Approximate values from a learned model for materials that may not exist (not calculations)

Ag (100) (Fm-3m)/GeO2 (101) (P4_2/mnm) by ML-r2SCAN+rVV10 with HSE06 band edges (remark: this method failed a lab check) => Schottky barrier to the conduction band 0.44 eV
R32 Ni3Se2(01-12) on Fm-3m K2O(111) by ML-r2SCAN+rVV10 with HSE06 band edges (remark: this method failed a lab check) => Schottky barrier to the conduction band 2.51 eV
TaSb2 (001) (C2/m)/ZnGeN2 (010) (Pna2_1) by ML-r2SCAN+rVV10 with HSE06 band edges (remark: this method failed a lab check) => Schottky barrier to the conduction band 1.02 eV
Ag (100) (Fm-3m)/Bi12SiO20 (100) (I23) by ML-r2SCAN+rVV10 with HSE06 band edges (remark: this method failed a lab check) => Schottky barrier to the conduction band 0.86 eV
CoSi2 (111) (Fm-3m)/CuI (110) (F-43m) by ML-r2SCAN+rVV10 with HSE06 band edges (remark: this method failed a lab check) => Schottky barrier to the conduction band 1.81 eV
P-6m2 WN(0001) on Cc Cu2SiS3(010) by ML-r2SCAN+rVV10 with HSE06 band edges (remark: this method failed a lab check) => Schottky barrier to the conduction band 1.21 eV
Zn (0001) (P6_3/mmc)/BeSe (110) (F-43m), lattice match 2 by ML-r2SCAN+rVV10 with HSE06 band edges (remark: this method failed a lab check) => Schottky barrier to the conduction band 1.18 eV
Fm-3m Ag(110) on P63mc AlN(11-20), fit 2 by ML-r2SCAN+rVV10 with HSE06 band edges (remark: this method failed a lab check) => Schottky barrier to the conduction band 2.80 eV
VNi3 (001) (I4/mmm)/ZnS (110) (F-43m) by ML-r2SCAN+rVV10 with HSE06 band edges (remark: this method failed a lab check) => Schottky barrier to the conduction band 1.07 eV
Fm-3m ZrN(100) on Pnma ThS2(100) by ML-r2SCAN+rVV10 with HSE06 band edges (remark: this method failed a lab check) => Schottky barrier to the conduction band -0.15 eV
Ti5Te4 (110) (I4/m)/HfO2 (210) (Pca2_1) by ML-r2SCAN+rVV10 with HSE06 band edges (remark: this method failed a lab check) => Schottky barrier to the conduction band 1.55 eV
MoO2 (101) (P4_2/mnm)/As2Se3 (010) (P2_1/c) by ML-r2SCAN+rVV10 with HSE06 band edges (remark: this method failed a lab check) => Schottky barrier to the conduction band 0.87 eV
AlB2 (0001) (P6/mmm)/BP (100) (F-43m) by ML-r2SCAN+rVV10 with HSE06 band edges (remark: this method failed a lab check) => Schottky barrier to the conduction band 1.13 eV
I4/mmm In(110) on P-62m CaAgP(10-10) by ML-r2SCAN+rVV10 with HSE06 band edges (remark: this method failed a lab check) => Schottky barrier to the conduction band 0.07 eV
Sn (101) (I4_1/amd)/GaAs (110) (F-43m) by ML-r2SCAN+rVV10 with HSE06 band edges (remark: this method failed a lab check) => Schottky barrier to the conduction band 0.86 eV
Nb2AlC (10-10) (P6_3/mmc)/SrTiN2 (001) (P4/nmm) by ML-r2SCAN+rVV10 with HSE06 band edges (remark: this method failed a lab check) => Schottky barrier to the conduction band 0.16 eV
Fm-3m Cu(111) on F-43m GaAs(110) by ML-r2SCAN+rVV10 with HSE06 band edges (remark: this method failed a lab check) => Schottky barrier to the conduction band 0.62 eV
I4/mcm Co2B(211) on Fm-3m Be2C(111) by ML-r2SCAN+rVV10 with HSE06 band edges (remark: this method failed a lab check) => Schottky barrier to the conduction band 1.35 eV
RuO2 (101) (P4_2/mnm)/CaO (100) (Fm-3m) by ML-r2SCAN+rVV10 with HSE06 band edges (remark: this method failed a lab check) => Schottky barrier to the conduction band 3.84 eV
IrO2 (100) (P4_2/mnm)/CaP (10-10) (P-62m) by ML-r2SCAN+rVV10 with HSE06 band edges (remark: this method failed a lab check) => Schottky barrier to the conduction band 0.68 eV
Ni3Sn4 (001) (C2/m)/CaGa2As2 (11-20) (R-3m) by ML-r2SCAN+rVV10 with HSE06 band edges (remark: this method failed a lab check) => Schottky barrier to the conduction band 0.85 eV
Ca (111) (Fm-3m)/AgGaTe2 (101) (I-42d) by ML-r2SCAN+rVV10 with HSE06 band edges (remark: this method failed a lab check) => Schottky barrier to the conduction band 0.13 eV
I4/mmm Mn2Au(001) on C2/c Y2SiO5(10-1) by ML-r2SCAN+rVV10 with HSE06 band edges (remark: this method failed a lab check) => Schottky barrier to the conduction band 1.90 eV
Pm-3m HoHg(110) on Fm-3m KH(100) by ML-r2SCAN+rVV10 with HSE06 band edges (remark: this method failed a lab check; 4f levels left out) => Schottky barrier to the conduction band 0.53 eV